{"compound": "HfTa3N4", "space_group": "P4/mbm", "method": "ML-r2SCAN meta-GGA", "interband ε2 at 1.5 eV": 13.1}
{"compound": "Zn5Mg7Sr", "space_group": "#44", "method": "ML-r2SCAN meta-GGA", "interband ε2 at 1.5 eV": 37.5}